Please note that all values here are machine-learned estimates of the indicated method's results, not actual calculations or measurements. Some random noise has been added.

Note on a pair made of an interstitial Al atom and As incorporated on the O sublattice (Al(i)–As(O)) in MgO (#225): E_bind (neutral pair from neutral constituents, positive means attraction) with surrogate HSE is 5.7 eV.
For the work of separation after relaxation of a film of Tl(0001) on B-terminated W2B(001) with manganese at a dose of 1.4e15 cm^-2 at the interface (remark: this method has passed no lab check, and failed one on pairs that react), surrogate r²SCAN+rVV10 yields 2.2 J m⁻².
The relaxed separation work that surrogate r²SCAN assigns to Pb(111) in contact with Si-terminated RuSi(111) across an interface containing 0.89 ML of carbon (remark: not checked against measurements) is 0.7 J m⁻².
Checked the surrogate r²SCAN segregation energy (best interface site versus semiconductor bulk, negative values favour pile-up) for interstitial aluminum at the buried interface of NbAu2-covered Si(001) (remark: an idealized interface) and got -2.40 eV.
Here the work of separation (relaxed, with the impurity staying on whichever surface gives the lower energy) for the Cd(0001)/B-terminated HfB2(0001) stack with 3.9 atoms/nm² of hydrogen between the layers (remark: this method has passed no lab check, and failed one on pairs that react) is given by surrogate r²SCAN+rVV10 as 1.6 J m⁻².
The surrogate HSE functional places the E_bind for neutral pair from neutral constituents (positive if bound) for the Be_Ge-Oᵢ complex in diamond-cubic Ge at 1.3 eV.
Evaluating the Eb for neutral pair from neutral constituents (> 0 is attractive) for Fe on Zn's site next to interstitial Cl in wurtzite ZnO (P63mc) with surrogate HSE gives 3.2 eV.
Q: What is the surrogate HSE overall cluster binding energy (all species neutral, positive when more stable than the fully separated parts) for a vacant site bordered by one Se and one Sn in substitutional positions in diamond cubic Si (Fd-3m, #227)? A: 4.1 eV.
If you need the interface segregation energy (lowest-energy interface site minus semiconductor bulk site) for substitutional beryllium on the Ge site at the interface of Ge(111) with an overlayer of TiSi (remark: an idealized interface), surrogate r²SCAN gives -0.8 eV.
With the surrogate r²SCAN+rVV10 functional, the relaxed work of separation (cost per unit area of detaching the film, with the impurity on the more favourable face) for Ni(001)/tetragonal zirconia-type ZrO2(101) with hydrogen at a dose of 7.7e14 cm^-2 between film and substrate (remark: this method failed a lab check: a work of adhesion's change between two substrates) works out to 1.2 J m⁻².
The segregation energy (minimum dopant energy over interface sites minus its energy within the semiconductor) obtained with surrogate r²SCAN for antimony substituting for Si at the SiGe(001) face beneath a layer of a-Ti0.8B0.2O1.63N0.18 (remark: an idealized interface; a learned potential made the glass) is -0.34 eV.
The value we adopt for the surrogate HSE pairing energy (> 0 is attractive) for neutral defects of Au on N's site next to interstitial Fe in Si2N2O (Cmc21) is about 3.5 eV.
We consider the B_i defect added to a single GaV defect in Ge (remark: all defects neutral), for which the surrogate HSE incremental interstitial binding energy is 5.53 eV.
The entry for a layer of In(101) on a substrate of ZrC(110) with nitrogen at 4.8 atoms per nm² sandwiched between them (remark: not checked against measurements) records the surrogate r²SCAN interfacial work of separation as about 0.9 J m⁻².
